These calculated values have been blurred a little, so none is exact.

If you need the ε(0/+) − E_v for C on N's site next to Si on B's site in h-BN (P63/mmc), approximate PBE0 gives 1.90 eV.
Approximate HSE06 predicts the ε(0/+) − E_v for the complex formed by Ga-site Zn and Ga-site Li (ZnGa–LiGa) in monoclinic Ga2O3 (remark: the host may rearrange around Li_Ga–Zn_Ga(+1)) to be 1.4 eV.
Property: ε(4-/2-) − E_v; system: the complex formed by a Hf vacancy and Hf-site Ti (VHf–TiHf) in monoclinic HfO2 (remark: the host may rearrange around Ti_Hf–v_Hf(-2); Ti_Hf–v_Hf(-4) may not be converged; Ti_Hf–v_Hf can rearrange into a lower defect); approximate PBE0 value: 2.7 eV.
The entry for the complex formed by an O vacancy and O-site F (VO–FO) in zincite (ZnO) records the approximate PBE0 ε(+/3+) − E_v as about 0.9 eV.
For the complex formed by Hf-site La and Hf-site In (LaHf–InHf) in monoclinic HfO2 (remark: the host may rearrange around In_Hf–La_Hf(+1); a lower state of In_Hf–La_Hf(+1) may be missing; the host may rearrange around In_Hf–La_Hf(0)), the ε(0/+) − E_v expected from approximate r2SCAN is -0.29 eV.
The predicted ε(-/0) − E_v for the complex formed by O-site N and Al-site Ga (NO–GaAl) in θ-Al2O3 (C2/m), using approximate r2SCAN, is 1.6 eV.
The approximate PBE0 data give the ε(-/0) − E_v for the complex formed by Hf-site Sr and Hf-site Ga (SrHf–GaHf) in ordered Hf0.5Zr0.5O2 (Pc, ordered alloy phase) (remark: the host may rearrange around Ga_Hf–Sr_Hf(0); the host may rearrange around Ga_Hf–Sr_Hf(-1)) as 0.69 eV.
